Surrogate-model predictions

NiSi (011)/TmMg (110) interface | surrogate r2SCAN+rVV10 | interface separation energy 3.46 J/m^2
YZn (100)/monoclinic MoO2 (100) interface | surrogate r2SCAN+rVV10 | interface separation energy 3.12 J/m^2
NdTe (100)/Zr9S2 (001) interface | surrogate r2SCAN+rVV10 | interface separation energy 1.78 J/m^2
Nb3Si2 (111)/LaZn (100) interface | surrogate r2SCAN+rVV10 | interface separation energy 3.07 J/m^2
TbZn (111)/Zr5Al3C (0001) interface | surrogate r2SCAN+rVV10 | interface separation energy 3.2 J/m^2
Fe (110)/Sb2Se3 (101) interface | surrogate r2SCAN+rVV10 (remark: this method failed a lab check: work of separation) | interface separation energy 2.34 J/m^2
TiSb2 (112)/CoGe2 (110) interface | surrogate r2SCAN+rVV10 | interface separation energy 2.14 J/m^2
LaH2 (111)/LaOS (110) interface | surrogate r2SCAN+rVV10 (remark: this method failed a lab check: work of separation) | interface separation energy 2.07 J/m^2
HoTl (100)/W5Si3 (110) interface | surrogate r2SCAN+rVV10 | interface separation energy 3.55 J/m^2
TiPtSn (110)/Ba2HfS4 (110) interface | surrogate r2SCAN+rVV10 | interface separation energy 1.47 J/m^2
BiInO3 (010)/LaLuO3 (001) interface | surrogate r2SCAN+rVV10 | interface separation energy 2.64 J/m^2
Pt2Si (100)/Nb (100) interface | surrogate r2SCAN+rVV10 | interface separation energy 4.2 J/m^2
NaScO2 (10-14)/Ag2MoO4 (110) interface | surrogate r2SCAN+rVV10 | interface separation energy 0.84 J/m^2
Fm-3m Ir(100) on I4/mcm TiSb2(112) | surrogate r2SCAN+rVV10 | interface separation energy 4.2 J/m^2
Pb (001)/NiSi2 (110) interface | surrogate r2SCAN+rVV10 (remark: this method has passed no lab check, and failed one on pairs that react) | work of interfacial separation per unit area 1.12 J/m^2
SrRuO3 (100)/CuInS2 (110) interface | surrogate r2SCAN+rVV10 (remark: this method failed a lab check: work of separation) | interface separation energy 1.29 J/m^2
polar orthorhombic ZrO2 (110)/AlInP2 (100) [zincblende (110)] interface | surrogate r2SCAN+rVV10 | interface separation energy 1.74 J/m^2
cubic CdS (110)/CaPtO3 (110) interface | surrogate r2SCAN+rVV10 | interface separation energy 1.18 J/m^2
MgTe2O5 (001)/LiOH (001) interface | surrogate r2SCAN+rVV10 | interface separation energy 0.21 J/m^2
I4/mmm SrO2(001) on P2/c ScNbO4(110) | surrogate r2SCAN+rVV10 | interface separation energy 0.5 J/m^2
Al (001)/SrO (001) interface | surrogate r2SCAN+rVV10 (remark: this method failed a lab check: a work of adhesion's change between two substrates) | work of interfacial separation per unit area 0.98 J/m^2
Cmcm ZrSi2(010) on I4/mmm TiGa3(001) | surrogate r2SCAN+rVV10 | interface separation energy 4.3 J/m^2
Na(110) on RhSi(110) (FeSi structure) | surrogate r2SCAN+rVV10 (remark: this method has passed no lab check, and failed one on pairs that react) | work of interfacial separation per unit area 1.59 J/m^2
Os (0001)/Ge2As2Te5 (0001) interface | surrogate r2SCAN+rVV10 (remark: this method failed a lab check: work of separation) | interface separation energy 1.88 J/m^2